None of the values below was calculated or measured; each is a machine-learned estimate of what the named method would yield. Some random noise has been added.

The table lists the estimated HSE06 hybrid DFT pair binding energy (energy released on pairing) for neutral pair from neutral constituents for the Li_{Cd}–F_{i} complex in cubic cadmium(II) telluride as 0.7 eV.
The estimated r2SCAN meta-GGA value of the best-site segregation energy for Bi substituting for Si at the boundary between silicon(110) and a film of lanthanum tristannide (remark: an idealized interface) is -1.97 eV.
We report the estimated HSE06 hybrid DFT total association energy (energy released when the vacancy and all dopants come together, all species neutral) for a complex of one vacancy and two P and one Al on adjoining lattice sites in diamond-cubic Ge (Fd-3m) as 3.64 eV.
Going by estimated r2SCAN meta-GGA, the relaxed adhesion energy (work per area to split the interface, minimized over which surface keeps the impurity) for molybdenum monocarbide (10-11) (tungsten carbide structure) covered first with 12.4 atoms of O per square nanometre and then with potassium(110) (remark: not checked against measurements) should be 2.06 J m⁻².
The binding energy of the complex for neutral defects (positive if bound) obtained with estimated HSE06 hybrid DFT for the Mn–P complex (Mn(i)–P(F)) in CaF2 (Fm-3m) is 5.3 eV.
Within estimated r2SCAN meta-GGA, the segregation energy (energy change on moving the dopant from inside the semiconductor to its most stable interface site) for interstitial Al at the interface of silicon(111) with an overlayer of HfGe (FeB type) (remark: an idealized interface) comes to -2.3 eV.
